Calculated results with some random noise added

We ran approximate r2SCAN on Na migration by the interstitial mechanism in SiO2 (P3221) (α-quartz, charge +1) and found that its energy barrier for migration along [0 0 1] is 0.06 eV.
When nickel interstitial migration in zincblende BN (+2 charge state, unpaired electrons: 2) is calculated with approximate r2SCAN, the 3D migration energy barrier Em is 1.08 eV.
We ran approximate HSE06 on a complex of a niobium-for-zirconium substitution and a strontium-for-zirconium substitution (Nb_Zr–Sr_Zr) in monoclinic ZrO2 and found that its binding energy of the complex for (Nb_Zr-Sr_Zr)′′′ formed from Nb_Zr′ + Sr_Zr′′ (energy released on pairing) is -0.34 eV.
When a complex of an arsenic-for-nitrogen substitution and a beryllium-for-gallium substitution (As_N–Be_Ga) in wurtzite GaN is calculated with approximate HSE06 (remark: As_N–Be_Ga(+4) can rearrange into a lower defect; As_N–Be_Ga(+4) has rearranged away from the named sites; As_N–Be_Ga(+4) may not be converged; As_N–Be_Ga can rearrange into a lower defect), the binding energy of the complex for (As_N-Be_Ga)^{••••} formed from As_N^{•} + Be_Ga^{×} + 3 h⁺ (energy released on pairing) is 2.35 eV.
When Li on Be's site next to a vacancy of O in wurtzite BeO (P63mc) is calculated with approximate HSE06, the binding energy of the complex for neutral defects (energy released on pairing) is 4.46 eV.
When a complex of a germanium-for-lanthanum substitution and an yttrium-for-lanthanum substitution (Ge_La–Y_La) in hexagonal La2O3 is calculated with approximate HSE06 (remark: the host may rearrange around Ge_La–Y_La(-3)), the binding energy of the complex for (Ge_La-Y_La)′′′ formed from Ge_La′′′ + Y_La^{×} (energy released on pairing) is 0.3 eV.
When a complex of a nitrogen-for-oxygen substitution and an oxygen monovacancy (N_O–V_O) in sapphire (Al2O3) is calculated with approximate HSE06, the binding energy of the complex for (N_O-V_O)^{×} formed from N_O′ + V_O^{•} (energy released on pairing) is 0.6 eV.
When migration of the Ga_Al–V_Al pair in wurtzite AlN (-3 charge state) is calculated with approximate HSE06, the migration energy in the (0 0 1) plane is 2.35 eV.
We ran approximate HSE06 on a complex of an arsenic substitutional and a sulfur substitutional (As_Ge–S_Ge) in diamond-cubic Ge (remark: at or just beyond a band edge in HSE06) and found that its trap level Et − Ev (+/-) is 0.79 eV.
We ran approximate HSE06 on a complex of an indium-for-hafnium substitution and an oxygen monovacancy (In_Hf–V_O) in baddeleyite-type HfO2 and found that its trap depth Ec − Et (-/2-) is 0.57 eV.
When Sb on Ge's site next to a vacancy of O in rutile GeO2 (P42/mnm) is calculated with approximate HSE06, the binding energy of the complex for (Sb_Ge-V_O)^{•••} formed from Sb_Ge^{•} + V_O^{••} (energy released on pairing) is -1.76 eV.
When Sn migration by the vacancy mechanism in TiO2 (I41/amd) (anatase, on Ti's site, paired with a vacancy of Ti, charge -4) is calculated with approximate r2SCAN (remark: The r2SCAN search in 96 sites also met a path whose top is at only about 2.1 eV), the 3D migration energy barrier Em is 2.85 eV.